monoclinic VNiLiO4 (P21, monoclinic) | ML-r2SCAN+U (remark: without LO-TO splitting) | top zone-centre optical mode: 901 1/cm
orthorhombic ZnMg2Te3 (Imm2, orthorhombic) | ML-r2SCAN+rVV10 (remark: without LO-TO splitting) | top zone-centre optical mode: 268 1/cm
monoclinic Cs3VO10S2 (P2/c, monoclinic) | ML-r2SCAN (remark: without LO-TO splitting) | top zone-centre optical mode: 1266 1/cm
orthorhombic BrAs3O9 (C2221, orthorhombic) | ML-r2SCAN (remark: without LO-TO splitting) | top zone-centre optical mode: 1003 1/cm
LaLiOTe (P4/nmm) | ML-r2SCAN (remark: without LO-TO splitting) | top zone-centre optical mode: 477 1/cm
tetragonal MoZn2MgN4 (I-42m, tetragonal) | ML-r2SCAN (remark: without LO-TO splitting) | top zone-centre optical mode: 839 1/cm
monoclinic Sn2Nb2O7 (Pm, monoclinic) | ML-r2SCAN+U (remark: without LO-TO splitting) | top zone-centre optical mode: 857 1/cm
monoclinic InCr2MgB2S4O4 (P21/c, monoclinic) | ML-r2SCAN+U (remark: without LO-TO splitting) | top zone-centre optical mode: 1479 1/cm
rhombohedral Fe2MgPbO6 (R3, rhombohedral) | ML-r2SCAN+U (remark: without LO-TO splitting) | top zone-centre optical mode: 618 1/cm
orthorhombic Sc2CdO4 (Cmcm, orthorhombic) | ML-PBE0 (remark: without LO-TO splitting) | top zone-centre optical mode: 667 1/cm
cubic Pd12Cu20Zn5Al3 (Fm-3m, cubic) | ML-r2SCAN (remark: without LO-TO splitting) | top zone-centre optical mode: 287 1/cm
orthorhombic Zn4B2ON4 (Cmce, orthorhombic) | ML-r2SCAN (remark: without LO-TO splitting) | top zone-centre optical mode: 1668 1/cm